These calculated values have been blurred a little, so none is exact

1. monoclinic hafnia, S_O–Si_Hf center: approximate DFT-HSE06 (remark: a level of S_O–Si_Hf may be missing) association energy (EF at midgap, positive = bound) 2.22 eV